Neural-network predictions for materials that may not exist.

With ML-r2SCAN+U, we obtain for the (10-1) Li₁₃Mn₇VO₁₉ surface (Pm, monoclinic) an energy of occupied surface states above the valence band maximum of 0.221 eV. With ML-r²SCAN, we obtain for the (100) Ba₂PrSbO₆ surface (Fm-3m, cubic) an energy of occupied surface states above the valence band maximum of 0.423 eV. Calculations on the (110) Ga₂Ti₂O₇ surface (Fd-3m, cubic) with ML-r²SCAN yield an energy of occupied surface states above the valence band maximum of 0.185 eV. Calculations on the (11-20) facet of NaMgF₃ (sodium magnesium fluoride) (P6₃/mmc, hexagonal) with ML-r2SCAN+U+rVV10 yield an energy of occupied surface states above the valence band maximum of 0.63 eV. Calculations on the (110) ordered BaS₀.₂₅Se₀.₇₅ surface (P-43m, cubic) with ML-r2SCAN+rVV10 yield an energy of occupied surface states above the valence band maximum of 0.314 eV. Calculations on the (010) In₂AlN₃ surface (Imm2, orthorhombic) with ML-r²SCAN yield an energy of occupied surface states above the valence band maximum of 0.207 eV. With ML-r²SCAN, we obtain for the (101) surface of Ba2InNbO6 (P21/c) an energy of occupied surface states above the valence band maximum of 0.373 eV. Calculations on the (011) facet of La₂Si₂O₇ (lanthanum disilicate) (P2₁/m, monoclinic) with ML-r²SCAN yield an energy of occupied surface states above the valence band maximum of 0.287 eV.